Machine-learning estimates, not calculations

Crystal & System & Theory & Migration barrier [eV] \\
\hline
3C-SiC & diffusing Mg interstitials carrying total charge +2 & ML-estimated r2SCAN & 2.51 \\